## TaS2 on GaAs(110)
ML-r2SCAN with HSE06 band edges results
remark: this method failed a lab check
electron injection barrier: 0.70 eV

## cubic ScAgO2 [Fd-3m, No. 227], (110) surface plane
ML-r2SCAN results
ionization potential (IP): 4.88 eV

## rhombohedral Mn3InZr2 [R-3m, No. 166]
ML-r2SCAN results
modulus of elasticity in shear: 65 GPa

## In0.125Al0.875As/GaAs0.625P0.375 on Ge(110)
ML-HSE06 with spin–orbit coupling results
remark: this method failed a lab check
CBM of the second layer relative to the first layer: 0.03 eV

## film of orthorhombic Gd3NbO7(010) on orthorhombic Ca3GeO(121)
ML-r2SCAN+rVV10 with HSE06 band edges results
remark: 4f levels left out
VBM of the film relative to the substrate: -3.86 eV

## cubic RbSe4 [I4_132, No. 214]
ML-r2SCAN+rVV10 results
E_f: -0.45 eV/atom

## Al(111)/phosphorene monolayer junction
ML-r2SCAN+rVV10 results
rigid work of separation: 0.70 J/m^2

## I-42d CuGaSe2(110) on C2/m Al2O3(100), fit 2
ML-r2SCAN+rVV10 results
remark: this method failed a lab check
work of separation: 0.27 J/m^2